Values estimated by a neural network for known or invented materials:

Calculations on Al$_{7}$BN$_{8}$ (Cm) with ML-r2SCAN meta-GGA yield a static dielectric constant ε$_{0}$ of 9.7. Calculations on La$_{4}$Cu$_{6}$MgS$_{10}$ (P$\bar{1}$) with ML-r2SCAN meta-GGA yield a static dielectric constant ε$_{0}$ of 19.3. With ML-r2SCAN meta-GGA, we obtain for strontium oxyorthosilicate (Sr$_{3}$SiO$_{5}$) (P4/ncc) a static dielectric constant ε$_{0}$ of 13.8. With ML-r2SCAN+U and HSE06, we obtain for YVMgO$_{5}$ (Pbam) a static dielectric constant ε$_{0}$ of 13.7. With ML-r2SCAN meta-GGA, we obtain for RuONCl$_{3}$ (Cmcm) a static dielectric constant ε$_{0}$ of 6.9. Calculations on Mg$_{5}$Te$_{2}$Au$_{2}$S$_{4}$ (I$\bar{4}$) with ML-r2SCAN and r2SCAN+rVV10 yield a static dielectric constant ε$_{0}$ of 10.9. With ML-HSEsol, we obtain for Li$_{2}$BaGeS$_{4}$ (I$\bar{4}$2m) a static dielectric constant ε$_{0}$ of 8.9. Calculations on ordered In$_{0.25}$Al$_{0.75}$Sb (P$\bar{4}$3m) with ML-r2SCAN and r2SCAN+rVV10 yield a static dielectric constant ε$_{0}$ of 12.5. Calculations on AlCr$_{3}$InO$_{12}$ (Pmm2) with ML-r2SCAN meta-GGA yield a static dielectric constant ε$_{0}$ of 7.2. Calculations on Ba3Al2As4 (Pnma) with ML-HSEsol yield a static dielectric constant ε$_{0}$ of 17.7. Calculations on Cs$_{2}$BaBe$_{2}$F$_{8}$ (R$\bar{3}$m) with ML-PBEsol+U yield a static dielectric constant ε$_{0}$ of 8.6. Calculations on SbSe2O7 (P21/c) with ML-r2SCAN meta-GGA yield a static dielectric constant ε$_{0}$ of 8.8. Calculations on InAl$_{2}$P$_{3}$ (Cc) with ML-r2SCAN and r2SCAN+rVV10 yield a static dielectric constant ε$_{0}$ of 10.5. With ML-r2SCAN meta-GGA, we obtain for Rb$_{2}$Np(PO$_{4}$)$_{2}$ (P$\bar{3}$) a static dielectric constant ε$_{0}$ of 7.6. Calculations on BaSrFeSe3 (Pnma) with ML-r2SCAN+rVV10 and HSE06 yield a static dielectric constant ε$_{0}$ of 12.1. Calculations on MgIn2S4 (R-3m) with ML-r2SCAN and r2SCAN+rVV10 yield a static dielectric constant ε$_{0}$ of 9.4.